Neural-network predictions for known or invented materials (not simulated directly).

Formula, Method, Remark, Effective work function [eV]
"largely disordered Ca3Ni electrode on a-ZrO2, with 7 O/nm² at the interface", ML-DFT (r2SCAN), a learned potential made the glass; this method failed a lab check, 3.50
GaNb electrode on a-HfO2, ML-DFT (r2SCAN), a learned potential made the glass; this method failed a lab check, 4.00
"Re3Y electrode on a-HfO2, with 4.5 O/nm² at the interface", ML-DFT (r2SCAN), a learned potential made the glass; this method failed a lab check, 3.67
SiPd electrode on a-SiO2, ML-DFT (r2SCAN), a learned potential made the glass; this method failed a lab check, 4.35